ML-r2SCAN predicts that rhombohedral BaSc3In2Au (R-3, #148) has a CIELAB lightness of 76.1.
ML-r2SCAN + spin-orbit coupling gives BaCdSiS4 (Pm) a linear spin-splitting coefficient of the conduction band of 0.0609 eV Å.
ML-r2SCAN with HSE06 band edges gives a NbIr contact on CdZnTe2 (001) (remark: this method failed a lab check) a Schottky barrier to the valence band of 0.64 eV.
ML-r2SCAN predicts that orthorhombic UHg (C2221, #20) has a R(650 nm) of 59.6 %.